The following values are all machine-learning estimates of the named functional's results, rather than calculations or measurements. Some random noise has been added.

For the binding energy (positive = bound) for neutral defects of substitutional Na on the Ge site complexed with substitutional As on the Si site in zinc-blende Si₀.₅Ge₀.₅ (chemically ordered alloy), estimated DFT-HSE06 yields 2.2 eV.
Here the incremental interstitial binding energy for a vacancy with one N on neighbouring lattice sites in α-Ge with a single Fe interstitial attached (remark: all defects neutral) is given by estimated DFT-HSE06 as 3.72 eV.
In the case of a defect pair of a substitutional strontium impurity at the germanium site and a boron interstitial defect in zinc-blende SiGe (ordered alloy), the pairing energy (energy released on pairing) for neutral pair from neutral constituents from estimated DFT-HSE06 is about 3.22 eV.
Note on the complex formed by a vanadium interstitial and a Si vacancy in diamond cubic Si: association energy for neutral defects (positive means attraction) with estimated DFT-HSE06 is 3.4 eV.
Property: total complex binding energy (summed formation energies of the neutral constituents minus that of the neutral cluster); system: the C2Al2V complex in diamond-cubic germanium (Fd-3m); estimated DFT-HSE06 value: about 1.0 eV.
The estimated DFT-HSE06 data give the binding energy for neutral pair from neutral constituents (> 0 is attractive) for Ta on Si's site next to interstitial Na in zinc-blende SiGe (F-43m, an ordered alloy) as 0.50 eV.
[estimated DFT-HSE06] The incremental interstitial binding energy for the complex formed when an extra W atom between lattice sites joins a vacancy whose nearest neighbours include two Mg in diamond cubic Si (remark: all defects neutral) is about 3.2 eV.
If you need the complex binding energy (neutral pair from neutral constituents, energy cost of separating the pair) for a vacancy of Ge next to interstitial C in zinc-blende SiGe (F-43m, an ordered alloy), estimated DFT-HSE06 gives 3.2 eV.
Method: estimated DFT-HSE06; property: E_bind (energy released on pairing) for neutral defects; structure: W on Ge's site next to interstitial vanadium in diamond-cubic Ge (Fd-3m); value: 2.7 eV.
Going by estimated DFT-HSE06, the interstitial trapping energy (energy before capture minus energy after, neutral charge states throughout) for the defect in elemental silicon-I made by adding Mn at an interstitial site to the S4V cluster should be 0.5 eV.
System: a fluorine–selenium defect pair (FGe–SeGe) in zinc blende SiGe (F-43m, an ordered alloy); functional: estimated DFT-HSE06; binding energy (positive if they attract) (between neutral defects): 1.9 eV.
Note on a complex of one vacancy and one N and two Sn on adjoining lattice sites in Ge (remark: all defects neutral): overall binding energy with estimated DFT-HSE06 is 3.1 eV.
Method: estimated DFT-HSE06; property: interstitial-to-cluster binding energy; structure: Si (silicon) containing the Fe interstitial attached to a vacancy decorated with one S on adjacent substitutional sites (remark: all defects neutral); value: 3.41 eV.
Within the estimated DFT-HSE06 approximation, the stepwise interstitial binding energy for a single Ag interstitial added to a vacant site bordered by two In in substitutional positions in diamond cubic silicon (Fd-3m, No. 227) (remark: all defects neutral) takes the value about 2.9 eV.
Using estimated DFT-HSE06, we find that the binding energy of the added interstitial for a cluster of two N substituted next to a vacancy in diamond-cubic Ge (Fd-3m) with an interstitial Au atom attached (remark: all defects neutral) is 3.54 eV.
Estimated DFT-HSE06 | germanium containing an extra C atom between lattice sites attached to a vacancy decorated with one Sb on adjacent substitutional sites | attachment energy (one extra neutral interstitial joining a neutral cluster, positive if bound) | 3.91 eV
